Rough figures, taken from calculations and perturbed at random.

We consider a Σ13(510) grain boundary in W with S in hole 3 and S for its tight atom, in a 2-fold cell, for which the approximate r²SCAN (VASP, on a learned potential's structure, cutoff ev: 450, mesh ang: 32, semicore: True) segregation energy normalised per defect is -1.77 eV.
Note that the approximate HSE06 with spin–orbit coupling barrier height for holes going from Al$_{0.9375}$Ga$_{0.0625}$Sb to InAs$_{0.875}$P$_{0.125}$ for the Al$_{0.9375}$Ga$_{0.0625}$Sb/InAs$_{0.875}$P$_{0.125}$ interface (substrate: InAs(110)) is 0.30 eV.
The approximate r²SCAN+rVV10 work of adhesion W$_{adh}$ for rigid separation for the 1T-TaS$_2$–1L molybdenum disulfide interface is 0.01 J/m^2.
For a system consisting of Cu migration by the vacancy mechanism in MgO (Fm-3m, rock-salt, on Mg's site, paired with a vacancy of Mg, charge -2, unpaired electrons: 1) (remark: The lowest form has the vacancy as far from the guest as the definition allows, so they may repel, and be kept together only by the definition), the approximate HSE06 E$_m$ (3D) is about 1.85 eV.
In this work, the conduction band discontinuity (barrier for electrons) for the interface between Nb$_{0.7}$Ta$_{0.3}$O$_{2.14}$N$_{0.24}$ and 4H-SiC (remark: a learned potential made the glass; this method failed a lab check: barrier for electrons) at the approximate r²SCAN with hybrid band edges level is about -0.50 eV.
The approximate HSE06 data give the E$_{bind}$ (energy cost of separating the pair) for neutral defects for a pair made of a zinc atom occupying a copper lattice site and a hydrogen interstitial defect in cuprite (cuprous oxide) as 1.21 eV.
In the approximate r2SCAN description of Ru dissolved in Au at 750 K, the GB segregation energy at the energetically preferred site is about 0.1 eV.
The approximate HSE06 value of the E$_{bind}$ (energy cost of separating the pair) for N$_{\mathrm{O}}$[2+] + V$_{\mathrm{O}}$[2+] → (N$_{\mathrm{O}}$–V$_{\mathrm{O}}$)[4+] for a pair made of a nitrogen atom occupying an oxygen lattice site and the oxygen vacancy in A-type lanthanum oxide (remark: the host may rearrange around N_O(+2); a level of N_O–v_O may be missing) is -0.56 eV.
